Estimates for ideal, clean interfaces

estimated r2SCAN+rVV10 predicts that Bi$_{2}$Al$_{4}$O$_{9}$(010) (Pbam)/NaI(110) (Fm$\bar{3}$m) has a work of separation of 0.36 J/m².
estimated r2SCAN+rVV10 gives CaAg(010) (Cmcm)/AlN(10$\bar{1}$0) (P6$_{3}$mc) (remark: this method failed a lab check: work of separation) a work of separation of 1.66 J/m².